# Learned estimates of DFT results for known or invented materials (not calculations)

[ML-r²SCAN with HSE06 band edges] trigonal Sr3Mg2Cu2As4 in P-3m1, point defect Gd_Mg (remark: further charges may be stable; 4f levels left out): trap level E_t − E_v (+1/0) = 0.87 eV
[ML-r²SCAN with hybrid band edges] amorphous Hf0.6Sc0.4O1.8–SiGe3 interface (remark: a learned potential made the glass; this method failed a lab check): conduction band offset (CBO, Hf0.6Sc0.4O1.8 relative to SiGe3) = 2.38 eV
[an ML model of a dielectric-dependent hybrid + SOC] β-Al1.25In0.25Ga0.5O3–β-AlIn0.25Ga0.75O3 heterointerface on a (001) β-Al0.5In0.5GaO3 substrate (remark: this method failed a lab check): ΔE_c (β-AlIn0.25Ga0.75O3 relative to β-Al1.25In0.25Ga0.5O3) = -0.12 eV
[ML-r²SCAN+rVV10] bcc Cs(110)/monoclinic ZnSiO3(010) (remark: this method failed a lab check): work of separation W_sep = 0.92 J/m2
[ML-r²SCAN with HSE06 band edges] GaN(000-1)/VRh interface (remark: this method failed a lab check): n-type SBH = 0.63 eV
[ML-r2SCAN] orthorhombic MnCuAg3Sn4Pt5 in Cmc2_1: predicted band gap = 0.00 eV
[ML-r²SCAN+rVV10] melt-quenched amorphous Sn0.41B0.26Si0.24Nb0.09O1.92 (remark: a learned potential made the glass): density = 4.21 g cm⁻³
[ML-r²SCAN+rVV10] C6H12SrO12S2 in P-1: formation enthalpy = -1.04 eV atom⁻¹